Estimated by a model fitted to DFT

compound	space group	case	functional	remark	result
Sc2O3	-	Pt interstitial carrying total charge +2, bixbyite	ML-HSE06	-	energy barrier for diffusion (excluding formation) 1.96 eV
alpha-Al2O3	R-3c	nearest-neighbor pair of Mo replacing an Al atom and substitutional Ge on the Al sublattice	ML-predicted HSE06	-	complex binding energy, Ge_Al(+1) + Mo_Al(+2) → Ge_Al–Mo_Al(+3) -0.83 eV
β-Ga2O3	-	complex of Mo at a site normally held by Ga and the Ga interstitial at nearest-neighbour separation	ML-predicted HSE06	-	pair binding energy for a Fermi level at mid-gap -0.44 eV
4H-SiC	-	nearest-neighbor pair of a C_i interstitial and a Pt atom occupying a Si site	ML-estimated HSE06	shallow levels aren't counted	E(-1/-2) − E_VBM 2.6 eV
beta-Si3N4	-	As_N-Y_Si pair	estimated HSE06	-	energy released by the reaction As_N(+1) + Y_Si(0) → As_N–Y_Si(+1) 1.99 eV
bixbyite In2O3	Ia-3	nearest-neighbor pair of interstitial F and a Br atom occupying an O site	estimated HSE06	shallow levels aren't counted	thermodynamic +2/0 level above the valence band 0.9 eV
cubic Y2O3	Ia-3	Al on Y's site next to interstitial Fe	ML-predicted HSE06	-	energy released by the reaction Al_Y(0) + Fe_i(+3) → Al_Y–Fe_i(+3) 1.1 eV
GaSb	-	La interstitial in charge state +1, zinc-blende	estimated HSE06	-	diffusion barrier 1.35 eV
cuprite Cu2O	-	nearest-neighbor pair of a Ni interstitial and Li at a Cu site	ML-predicted HSE06	-	binding energy for Li_Cu(0) + Ni_i(+1) → Li_Cu–Ni_i(+1) 0.32 eV
zinc-blende GaP	-	F on P's site next to In on Ga's site	surrogate HSE06	-	binding energy of the pair in charge state +1 0.49 eV
HfSiO4	I41/amd	B_Si-Sn_Si pair	estimated HSE06	shallow levels aren't counted	transition level for -1/-3 relative to the VBM 5.97 eV
ZnO	P63mc	Mo_i carrying total charge +1, wurtzite	ML-predicted HSE06	-	diffusion barrier 0.92 eV